Surrogate-model predictions

CsCl-type ThTe(110)/bcc Cs(110) stack by ML-predicted r2SCAN+rVV10 -> work of separation W_sep 0.4 J/m²
fcc Pt(100)/ferroelectric orthorhombic ZrO₂(100) stack by ML-predicted r2SCAN+rVV10 (remark: this method failed a lab check: work of separation) -> work of separation W_sep 1.5 J/m²
hexagonal TaB₂(0001)/rhombohedral LaCuO₃(112̄0) stack by ML-predicted r2SCAN+rVV10 -> work of separation W_sep 5.7 J/m²
Pm-3m FeRh(111) on Fm-3m TiN(100) by ML-predicted r2SCAN+rVV10 -> work of separation W_sep 2.3 J/m²
CsCl-type NdZn(110)/cubic Cu₃Au(110) stack by ML-predicted r2SCAN+rVV10 -> work of separation W_sep 2.9 J/m²
cubic Fe₃O₄(100)/rock-salt HoAs(100) stack by ML-predicted r2SCAN+rVV10 -> work of separation W_sep 2 J/m²
cubic Ir₃Ge₇(110)/tetragonal MoO₂(100) stack by ML-predicted r2SCAN+rVV10 -> work of separation W_sep 1 J/m²
I4/mmm NbPd3(001) on P63/mmc V2AlC(10-10) by ML-predicted r2SCAN+rVV10 -> work of separation W_sep 3.3 J/m²
Na(110) deposited on SiO₂(0001) (quartz type) by ML-predicted r2SCAN+rVV10 (remark: this method failed a lab check: a work of adhesion's change between two substrates) -> work of separation W_sep 0.4 J/m²
fcc Cu(110)/stannite Cu₂CdSnTe₄(103) stack by ML-predicted r2SCAN+rVV10 (remark: this method failed a lab check: work of separation) -> work of separation W_sep 1.7 J/m²
cubic ZrC(100)/ε-Cu₁₅Si₄(100) stack by ML-predicted r2SCAN+rVV10 -> work of separation W_sep 2.7 J/m²
rhombohedral CaCN₂(011̄2)/pyrochlore La₂Zr₂O₇(110) stack by ML-predicted r2SCAN+rVV10 -> work of separation W_sep 0.9 J/m²
orthorhombic Ta₅B₆(111)/tetragonal Sr₂Nb₅O₉(001) stack by ML-predicted r2SCAN+rVV10 -> work of separation W_sep 1.9 J/m²
bcc Ra(110)/hexagonal Ti₅Si₃(101̄0) stack by ML-predicted r2SCAN+rVV10 -> work of separation W_sep 1.8 J/m²
rhombohedral PdCoO₂(0001)/tetragonal Hf₃Si₂(110) stack by ML-predicted r2SCAN+rVV10 -> work of separation W_sep 6 J/m²
cubic FeNi₃(111)/hexagonal WC(112̄0) stack by ML-predicted r2SCAN+rVV10 -> work of separation W_sep 4.3 J/m²
orthorhombic Sc₂S₃(001)/X₁-La₂SiO₅(100) stack by ML-predicted r2SCAN+rVV10 -> work of separation W_sep 0.9 J/m²
hexagonal NiAs(101̄0)/triclinic In₄Sn₃O₁₂(001) stack by ML-predicted r2SCAN+rVV10 (remark: this method failed a lab check: work of separation) -> work of separation W_sep 0.9 J/m²
trigonal SrMg₂As₂(0001)/monoclinic HfSe₃(101) stack by ML-predicted r2SCAN+rVV10 -> work of separation W_sep 0.7 J/m²
cubic ZrRu(100)/tetragonal Sn(100) stack by ML-predicted r2SCAN+rVV10 -> work of separation W_sep 3.6 J/m²
cubic AlAs(100)/cubic Si(110) stack by ML-predicted r2SCAN+rVV10 -> work of separation W_sep 2.4 J/m²
tetragonal SnO₂(110)/tetragonal Ba₄As₂O(110) stack by ML-predicted r2SCAN+rVV10 -> work of separation W_sep 1.2 J/m²
hexagonal YB₂(112̄0)/fcc Co(100) stack by ML-predicted r2SCAN+rVV10 -> work of separation W_sep 3.1 J/m²
Cmcm SrSn(001) on I41/amd YSi2(101) by ML-predicted r2SCAN+rVV10 -> work of separation W_sep 1.1 J/m²
cubic BaMoO₃(100)/cubic LaH₂(111) stack by ML-predicted r2SCAN+rVV10 -> work of separation W_sep 2.1 J/m²
hexagonal Mg(101̄1)/tetragonal Ta₂Ni(101) stack by ML-predicted r2SCAN+rVV10 -> work of separation W_sep 2.9 J/m²
P63/mmc Ti3Al(0001) on Pm-3n Cr3Si(111) by ML-predicted r2SCAN+rVV10 -> work of separation W_sep 4.7 J/m²
cubic MgSe₂(100)/tetragonal SnF₄(001) stack by ML-predicted r2SCAN+rVV10 -> work of separation W_sep 0.2 J/m²
hexagonal Nb₄AlC₃(0001)/cubic LuPd(110) stack by ML-predicted r2SCAN+rVV10 -> work of separation W_sep 3.3 J/m²
rock-salt NdS(100)/rock-salt NdTe(100) stack by ML-predicted r2SCAN+rVV10 -> work of separation W_sep 0.8 J/m²
tetragonal CuMnAs(001)/cubic RbI(110) stack by ML-predicted r2SCAN+rVV10 (remark: this method failed a lab check: work of separation) -> work of separation W_sep 0.5 J/m²
bcc Ta(100)/antiperovskite K₃AuO(100) stack by ML-predicted r2SCAN+rVV10 (remark: this method failed a lab check: work of separation) -> work of separation W_sep 1 J/m²